Machine-learning estimates, not calculations

- film of rhombohedral CaCN2(01-12) on orthorhombic RuSb2(110): ML-estimated r2SCAN+rVV10 work of separation W_sep 0.45 J/m²
- film of MgCu2-type ZrW2(111) on tetragonal Zr2Ni(110): ML-estimated r2SCAN+rVV10 work of separation W_sep 5.72 J/m²
- film of cubic LaS(100) on Cu3Au-type NbIr3(110): ML-estimated r2SCAN+rVV10 work of separation W_sep 2.84 J/m²
- film of hexagonal NbN(10-10) on orthorhombic perovskite BaTiO3(010): ML-estimated r2SCAN+rVV10 (remark: this method failed a lab check: work of separation) work of separation W_sep 1.07 J/m²
- film of Chevrel-phase Mo3Te4(10-11) on cubic BaTe(100): ML-estimated r2SCAN+rVV10 (remark: this method failed a lab check: work of separation) work of separation W_sep 0.62 J/m²
- film of B2 LiTl(111) on cubic BaF2(111): ML-estimated r2SCAN+rVV10 (remark: this method failed a lab check: work of separation) work of separation W_sep 0.7 J/m²
- film of monoclinic NbAs2(10-1) on cubic BAs(111)A: ML-estimated r2SCAN+rVV10 (remark: this method failed a lab check: work of separation) work of separation W_sep 1.47 J/m²
- film of cubic LaPt2(111) on rosiaite-type PbSb2O6(11-20): ML-estimated r2SCAN+rVV10 (remark: this method failed a lab check: work of separation) work of separation W_sep 3.59 J/m²
- film of hexagonal AlN(0001)B on hexagonal MoTe2(0001): ML-estimated r2SCAN+rVV10 work of separation W_sep 0.55 J/m²
- film of cubic Co2MnSi(111) on hexagonal MoC(10-10): ML-estimated r2SCAN+rVV10 work of separation W_sep 4.81 J/m²
- CoAl(110) on a MgGa2O4(001) (spinel structure) substrate: ML-estimated r2SCAN+rVV10 (remark: this method failed a lab check: a work of adhesion's change between two substrates) work of separation W_sep 0.94 J/m²
- film of anti-ThCr2Si2-type Gd2BiO2(001) on trigonal Sm2O2S(0001): ML-estimated r2SCAN+rVV10 (remark: this method failed a lab check: work of separation) work of separation W_sep 1.75 J/m²
- P42/mnm Ti2N(110) on P42/mcm AgTaF6(110): ML-estimated r2SCAN+rVV10 (remark: this method failed a lab check: work of separation) work of separation W_sep 2.32 J/m²
- film of orthorhombic NiSi(011) on rhombohedral RbNdS2(10-11): ML-estimated r2SCAN+rVV10 (remark: this method failed a lab check: work of separation) work of separation W_sep 0.93 J/m²
- film of orthorhombic NiGe(001) on cubic Rb2PtCl6(100): ML-estimated r2SCAN+rVV10 (remark: this method failed a lab check: work of separation) work of separation W_sep 0.32 J/m²
- film of hexagonal Hf(10-10) on tetragonal YSi2(001): ML-estimated r2SCAN+rVV10 work of separation W_sep 3.28 J/m²
- film of anti-K2NiF4-type Ca4P2O(110) on wurtzite-kesterite Ag2ZnSiS4(010): ML-estimated r2SCAN+rVV10 work of separation W_sep 0.82 J/m²
- film of tetragonal TiAlN2(001) [rock salt (100)] on chalcopyrite MgGeP2(101): ML-estimated r2SCAN+rVV10 (remark: this method failed a lab check: work of separation) work of separation W_sep 1.36 J/m²
- Fm-3m TiC(100) on Fm-3m KI(100): ML-estimated r2SCAN+rVV10 (remark: this method failed a lab check: work of separation) work of separation W_sep 0.27 J/m²
- Cmcm CaTi2O4(001) on P4/mmm TaRu(110): ML-estimated r2SCAN+rVV10 work of separation W_sep 2.68 J/m²
- film of tetragonal TaP(001) on trigonal Sc2C(10-10): ML-estimated r2SCAN+rVV10 work of separation W_sep 4.05 J/m²
- film of cubic Ca(110) on cubic ScAl3(110): ML-estimated r2SCAN+rVV10 work of separation W_sep 1.85 J/m²
- film of cubic LaPd3(100) on orthorhombic Ir2Si(001): ML-estimated r2SCAN+rVV10 work of separation W_sep 3.32 J/m²
- film of MAX-phase Zr2InN(0001) on cubic GaP(100): ML-estimated r2SCAN+rVV10 (remark: this method failed a lab check: work of separation) work of separation W_sep 3.15 J/m²